Estimates, from a fitted model

Columns: ML-estimated formation enthalpy [eV/atom]; ML-estimated shear modulus μ [GPa]; ML-estimated atomic volume [Å³]; ML-estimated thermal conductivity [W/(m K)]
GeTa: -0.33, 85, 16.71, 13
CoH6SeO7: -1.0, 17.4, 9.52, 1.7
MgH8SeO8: -1.3, 16.6, 9.48, 1.3
Cu5Te3Rh4Se8: -0.35, 25.7, 19.51, 2.7
Zn3Ni: -0.23, 47.5, 13.17, 100
DyFeSe3: -1.2, 29.4, 21.7, 1.3
Ni3As4: -0.29, 51, 15.03, 19
PbNbF7: -2.9, 20.2, 13.87, 0.9
Au2Pt: 0.02, 43.6, 16.20, 190
YSi3: -0.43, 53, 17.66, 19
GaOF: -2.6, 69, 10.78, 13
LiSi2: -0.12, 37.5, 16.79, 12
InCo: -0.03, 52, 15.56, 25
NaOS (Pnma): -1.5, 16.2, 17.01, 1.8
K2Ti3O7: -3.1, 46.6, 13.65, 2.8
Ge0.87H0.13: 0.04, 35.4, 20.8, 6.8
ytterbium digermanide (YbGe2): -0.61, 37.0, 20.8, 14
FeH8SeO8: -1.1, 15.4, 9.45, 1.6
cesium nitrite (CsNO2): -1.0, 6.2, 21.4, 1.2
Sn3Pb2F10: -2.3, 11.5, 17.06, 0.9
SmCrSeO6: -2.2, 70, 12.06, 3.8
SmZrClO3 (C2/m): -3.6, 46.5, 16.15, 2.8
Al4SiO4: -2.5, 62, 13.71, 7.2
Rb6Nb4S25: -0.9, 10.7, 26.1, 1.0
Au11La: -0.21, 25.5, 18.46, 45
Rb0.05Cu0.95AsH4O5.5: -1.1, 22.0, 9.82, 2.6
AsSeCl: -0.42, 10.1, 26.1, 1.4
Li0.1Na1.06In1.18Sb0.66O4: -1.9, 52, 12.30, 3.5
Ho4O: -1.2, 41.6, 23.5, 9
Te8AgAl5: -0.56, 17.7, 30.6, 1.6
LuZrGa2: -0.71, 60, 19.89, 24
zinc acetylide (ZnC2): 0.43, 28.9, 13.51, 8